Formula  Symmetry  Method  Refractive index at 589 nm
RbNaNpCl6  P-31c  ML-r²SCAN+rVV10 shifted to the HSE06 gap  1.64
Ra2CuMgFe2F14  P-1  ML-r²SCAN+U shifted to the HSE06 gap  1.53